These calculated values have been blurred a little, so none is exact.

The approximate r2SCAN+rVV10 with HSE06 band edges result for the CBO (LaSeF relative to YOF) of the LaSeF(0001)/YOF(0001) interface is about -2.30 eV.
The approximate DFT-r2SCAN data give the VBO (Si0.5Ge0.5 relative to Ge) for the interface of Si0.5Ge0.5 on Ge(001) (remark: the alloy is an ordered stand-in) as -0.32 eV.
Evaluating the shift in band alignment of Al0.25Ga0.75As with respect to GaAs for Bi in place of As at the interface of Al0.25Ga0.75As on GaAs(001) (1.56×10¹⁴ per cm²) with approximate DFT-HSE06 gives about 0.0 eV.
Going by approximate DFT-r2SCAN, the energy barrier for three-dimensional migration for Fe_i diffusion in cuprite red copper oxide (Pn-3m, No. 224, singly positive, unpaired electrons: 3) (remark: The search reached its limit of time before it had tried every likely hop, so a lower path is likelier than usual; The lowest form's or the saddle's largest moves, in the smaller cell and then in HSE06, add up to over 0.8 Å, so HSE06's value is less sure) should be about 0.65 eV.
[approximate r2SCAN (Ansatz, unrelaxed)] The ΔE_seg (bulk reference) for B_Si at the a-Ti0.50Si0.50/Si contact (plane 3, site 1, 4 Si neighbours, sample 19) is about -0.52 eV.
For the AgIn5Se8(001)/Sb2AsS2(20-1) interface, we find the approximate r2SCAN+rVV10 with HSE06 band edges VBO (AgIn5Se8 relative to Sb2AsS2) to be -0.67 eV.
